Calculated results with some random noise added

approximate HSE06 predicts that Sn on Hf's site next to interstitial Cu in monoclinic HfO2 has a fixed-charge binding energy for Sn_Hf(0) + Cu_i(+2) → Sn_Hf–Cu_i(+2) of -0.01 eV.